Machine-learning estimates, not calculations

[ML-estimated HSE] HfO2 (hafnium oxide) (space group Pca21), V_Hf-Co_i pair (remark: shallow levels aren't counted): (3-/4-) thermodynamic transition level below the conduction band edge = 0.85 eV
[surrogate HSE] zinc-blende indium phosphide, Ga_In-O_P pair (remark: shallow levels aren't counted): (1+/0) thermodynamic transition level below the conduction band edge = 0.12 eV
[ML-estimated HSE] 4H-silicon carbide, Mo_C-N_i pair (remark: shallow levels aren't counted): (1+/0) thermodynamic transition level below the conduction band edge = 1.01 eV
[ML-predicted HSE] cubic scandium oxide (space group Ia-3), Mn_Sc-Li_i pair (remark: shallow levels aren't counted): (2+/1+) thermodynamic transition level below the conduction band edge = 4.21 eV
[surrogate HSE] α-beryllium oxide, V_O-N_i pair (remark: shallow levels aren't counted): (4+/3+) thermodynamic transition level below the conduction band edge = 9.55 eV
[ML-estimated HSE] zinc-blende gallium arsenide, Re_Ga-Sn_Ga pair (remark: shallow levels aren't counted): (1+/0) thermodynamic transition level below the conduction band edge = 0.33 eV
[ML-estimated HSE] wurtzite zinc oxide, Ta_Zn-Cl_i pair (remark: shallow levels aren't counted): (3+/2+) thermodynamic transition level below the conduction band edge = 1 eV
[ML-estimated HSE] w-aluminum nitride, Ca_Al-C_i pair (remark: shallow levels aren't counted): (1-/2-) thermodynamic transition level below the conduction band edge = 1.41 eV
[surrogate HSE] CaF2 (calcium fluoride) (space group Fm-3m), Be_Ca-H_i pair (remark: shallow levels aren't counted): (2+/1+) thermodynamic transition level below the conduction band edge = 8.8 eV
[surrogate HSE] cubic Y2O3 (space group Ia-3), Mg on Y's site next to Te on O's site (remark: shallow levels aren't counted): (3+/1+) thermodynamic transition level below the conduction band edge = 4.27 eV
[ML-predicted HSE] cassiterite (tin dioxide), N_O-Sr_Sn pair (remark: shallow levels aren't counted): (3+/2+) thermodynamic transition level below the conduction band edge = 1.7 eV
[ML-HSE] β-Ga2O3 (space group C2/m), Sb on Ga's site next to Si on Ga's site (remark: shallow levels aren't counted): (3+/1+) thermodynamic transition level below the conduction band edge = 1.13 eV
[estimated HSE] alpha-quartz silica, Sn_Si-V_Si pair (remark: shallow levels aren't counted): (1+/0) thermodynamic transition level below the conduction band edge = 6.76 eV
[surrogate HSE] h-boron nitride (space group P63/mmc), P_B-Be_i pair (remark: shallow levels aren't counted): (0/1-) thermodynamic transition level below the conduction band edge = 0.93 eV
[estimated HSE] bixbyite In2O3 (space group Ia-3), Ca on In's site next to La on In's site (remark: shallow levels aren't counted): (1+/0) thermodynamic transition level below the conduction band edge = 2.1 eV
[ML-HSE] zinc-blende AlAs (space group F-43m), K on Al's site next to interstitial F (remark: shallow levels aren't counted): (2-/3-) thermodynamic transition level below the conduction band edge = 0.48 eV
[ML-predicted HSE] diamond-cubic germanium, S_Ge-Li_i pair (remark: shallow levels aren't counted): (1+/1-) thermodynamic transition level below the conduction band edge = 0.02 eV
[surrogate HSE] wurtzite gallium nitride (space group P63mc), Ge_Ga-Mn_Ga pair (remark: shallow levels aren't counted): (2+/1+) thermodynamic transition level below the conduction band edge = 2.79 eV
[surrogate HSE] zircon (ZrSiO4), Nb_Zr-V_Si pair (remark: shallow levels aren't counted): (0/3-) thermodynamic transition level below the conduction band edge = 3.82 eV
[ML-predicted HSE] m-zirconia, Be_Zr-Mg_Zr pair (remark: shallow levels aren't counted): (0/1-) thermodynamic transition level below the conduction band edge = 3.72 eV
[ML-estimated HSE] Si2N2O (space group Cmc21), Be on Si's site next to Y on Si's site (remark: shallow levels aren't counted): (2-/3-) thermodynamic transition level below the conduction band edge = 3.22 eV
[ML-estimated HSE] alpha-quartz germanium dioxide, Ge_O-Cu_i pair (remark: shallow levels aren't counted): (1+/0) thermodynamic transition level below the conduction band edge = 2.37 eV
[ML-estimated HSE] InGaZnO4 (space group P2/m), As on In's site next to As on O's site, an ordered alloy (remark: shallow levels aren't counted): (1+/1-) thermodynamic transition level below the conduction band edge = 0.09 eV
[ML-predicted HSE] α-Al2O3 (space group R-3c), Ba on Al's site next to S on O's site (remark: shallow levels aren't counted): (5+/4+) thermodynamic transition level below the conduction band edge = 7.84 eV